compound & symmetry & method & result \\
\hline
Mg$_{4}$Ni$_{15}$Pt$_{5}$ & No. 141 & ML-DFT (r2SCAN) & stiffness coefficient c$_{11}$ 276 GPa \\
C8H12BrN3O3S & P21 & ML-r2SCAN+rVV10 shifted to the HSE06 gap & n$_{∞}$ 1.76 \\
Cu$_{5}$Si & No. 189 & ML-DFT (r2SCAN) & average imaginary part of the interband relative permittivity (800–2500 nm) 35.4 \\
CsCl-type TbMg & - & ML-DFT (r2SCAN) & CIE 1976 lightness 79.3 \\